Learned estimates of DFT results for real and hypothetical materials

CaGeO$_{3}$ (space group Pnma, no. 62), germanium-site antimony (Sb$_{\mathrm{Ge}}$); ML-HSE06 (remark: further charges may be stable); transition level above valence band (+1/0): 3.94 eV
Ir(111)/Si$_{3}$N$_{4}$(10$\bar{1}$0) (β-silicon nitride type); ML-r2SCAN+rVV10 with HSE06 band edges; electron barrier: 3.98 eV